Properties predicted by machine learning for possibly hypothetical materials

When GeCa2GaTe4 in I-42m is calculated with ML-GW (G₀W₀@HSE06), the estimated VBM–CBM gap is 0.63 eV.